| Formula | Symmetry | Case | Method | E_mig [eV] |
|---|---|---|---|---|
| La3Sc4In8BiO24 | R3 | interstitial Bi (Bi_i) diffusion, ion charge: 3, path: the easiest | ML-r2SCAN on a learned potential's paths | 1.04 |
| SnGeSe2 | R3m | Vac_Ge migration, ion charge: 2, path: the easiest | ML-HSE06 on a learned potential's paths | 0.72 |
| MgMo2O4 | I4_1/a | Vac_Mg migration, ion charge: 2, path: the easiest | ML-r2SCAN+U on a learned potential's paths | 0.73 |
| CaAc2B10O19 | C2 | Vac_Ac migration, ion charge: 3, path: the easiest | ML-HSE06 on a learned potential's paths | 3.03 |
| Mg2Ni3Si | R-3m | interstitial Ni (Ni_i) diffusion, path: the easiest | ML-r2SCAN on a learned potential's paths | 0.42 |
| MgZn4In2B2O12 | P-1 | O migration by the interstitial mechanism, charge: 2, path: the easiest | ML-r2SCAN on a learned potential's paths | 1.05 |
| SnAu | R-3m | Vac_Sn migration, path: the easiest | ML-r2SCAN on a learned potential's paths | 0.48 |
| pyrochlore yttrium ruthenate | - | Vac_Y migration, ion charge: 3, path: the easiest | ML-r2SCAN on a learned potential's paths | 2.45 |
| ZrOSCl6 | P2_1/c | Vac_Cl migration, ion charge: 2, path: the easiest | ML-HSE06 on a learned potential's paths | 0.61 |
| LaTeS | P4/nmm | interstitial S (S_i) diffusion, path: the easiest | ML-r2SCAN on a learned potential's paths | 0.27 |
| Ag2ZnGeTe4 | I-42m | interstitial Ag (Ag_i) diffusion, ion charge: 1, path: the easiest | ML-r2SCAN+rVV10 on a learned potential's paths | 0.21 |
| Al17O21N3 | P1 | Al migration by the interstitial mechanism, charge: 2, path: the easiest | ML-r2SCAN+rVV10 on a learned potential's paths | 2.00 |
| Y3SbS2 | P-3m1 | Vac_S migration, path: the easiest | ML-r2SCAN on a learned potential's paths | 2.38 |
| BaInBSe4 | C2/m | Vac_Ba migration, ion charge: 2, path: the easiest | ML-HSE06 on a learned potential's paths | 0.83 |
| Cd2SSe | P-4m2 | Cd migration by the interstitial mechanism, charge: 2, path: the easiest | ML-HSE06 on a learned potential's paths | 0.49 |
| Y4Ho8Sb6Te2Se3 | I4/mmm | Vac_Ho migration, path: the easiest | ML-r2SCAN on a learned potential's paths | 1.83 |